Values estimated by a neural network for materials that may not exist (not calculations)

| Formula | Symmetry | Method | Result |
|---|---|---|---|
| orthorhombic LaIr$_3$Al$_5$ | Pnma | ML-r²SCAN | ħω_p 3.43 eV |
| cubic MgZn$_3$ | Pm$\bar{3}$m | ML-r²SCAN | ħω_p 9.76 eV |
| tetragonal InGa$_6$Al | P4/mmm | ML-r²SCAN | ħω_p 9.63 eV |
| FeCoGe2 | Cmmm | ML-r²SCAN | ħω_p 3.44 eV |
| KAu3Ge | P4/nmm | ML-r²SCAN | ħω_p 4.12 eV |
| hexagonal Si$_5$Ni$_{19}$Sb$_6$Pt | P$\bar{6}$2m | ML-r²SCAN | ħω_p 2.98 eV |
| monoclinic Mg$_3$Zn$_4$Ga$_3$Au$_{14}$ | Pm | ML-r²SCAN | ħω_p 5.73 eV |
| SrSc4Pt5 | P4/mmm | ML-r²SCAN | ħω_p 5.33 eV |
| hexagonal Ti$_3$Mn$_3$Al$_4$Si$_7$ | P6/mmm | ML-r²SCAN | ħω_p 2.17 eV |
| monoclinic Hf$_2$Ga$_2$Al$_3$ | C2/m | ML-r²SCAN | ħω_p 4.12 eV |
| Pa3Si | P63/mmc | an ML model of the bands' velocities (r2SCAN, with PBEsol's spin-orbit correction) | Drude plasma frequency calculated with r2SCAN 3.77 eV |
| orthorhombic Ca$_2$Ni$_3$Mg$_5$ | Cmc2$_1$ | ML-r²SCAN | ħω_p 3.59 eV |
| orthorhombic La$_3$AlP$_4$ | Cmmm | ML-r2SCAN+rVV10 | ħω_p 0.78 eV |
| orthorhombic Sc$_5$Ta$_3$Ti$_{12}$Cu | Pnma | ML-r²SCAN | ħω_p 1.58 eV |
| tetragonal SrVIrAs$_2$ | I$\bar{4}$m2 | ML-r²SCAN | ħω_p 2.17 eV |
| tetragonal Ca$_5$Ni$_2$Ge | I4/mcm | ML-r²SCAN | ħω_p 2.22 eV |
| La3GaMoC8 | P42/mnm | ML-r²SCAN | ħω_p 1.85 eV |
| tetragonal Au$_2$In$_3$Nb | P$\bar{4}$m2 | ML-r²SCAN | ħω_p 3.80 eV |
| rhombohedral Y$_3$MnCo$_8$ | R3m | ML-r²SCAN | ħω_p 2.88 eV |
| hexagonal Sc$_{10}$SiGe$_3$Sb$_2$ | P$\bar{6}$2m | ML-r²SCAN | ħω_p 1.87 eV |
| cubic AlZnNi$_3$Ag$_3$ | Fm$\bar{3}$m | ML-r²SCAN | Drude plasma frequency calculated with r2SCAN 5.71 eV |
| orthorhombic Cs2CoFeTe4 | Fddd, #70 | ML-r2SCAN+rVV10 | ħω_p 0.87 eV |
| tetragonal Y$_{10}$Sc$_2$Ni$_5$Au$_3$ | I$\bar{4}$m2 | ML-r²SCAN | ħω_p 1.94 eV |
| monoclinic Y$_2$Rh | C2/m | ML-r²SCAN | ħω_p 2.75 eV |
| Sc15Zn3Co4Ru8 | R-3m | ML-r²SCAN | ħω_p 2.76 eV |
| monoclinic Ca$_6$Mg$_2$In$_4$Ga$_3$Au$_3$ | P2/m | ML-r²SCAN | ħω_p 3.83 eV |
| tetragonal ZnGa$_5$Sn$_4$ | P4/mmm | ML-r²SCAN | ħω_p 9.45 eV |
| Ca10HfZrSb4Pd4 | P4mm | ML-r²SCAN | ħω_p 1.93 eV |
| rhombohedral Re$_3$NiAlGe$_3$ | R3 | ML-r²SCAN | ħω_p 1.48 eV |
| monoclinic Ca$_8$In$_2$Ga | C2/m | ML-r²SCAN | ħω_p 1.75 eV |
| triclinic Zr$_{10}$Ti$_3$In$_8$N$_{16}$ | P$\bar{1}$ | ML-r²SCAN | ħω_p 3.39 eV |
| MgAl2 | I41/amd | ML-r²SCAN | ħω_p 8.94 eV |